Estimated by a model fitted to DFT

crystal  case  functional  result
wurtzite GaN  La at the Ga position adjacent to Nb at the Ga position  ML-estimated HSE  E_b (Fermi energy at mid-gap, energy cost of separating the pair) 0.33 eV
zinc-blende InP  Al at the In position adjacent to Sn at the In position  surrogate HSE  E_b ((Al(In)–Sn(In))[+] from Al(In)[0] + Sn(In)[+], energy cost of separating the pair) -0.02 eV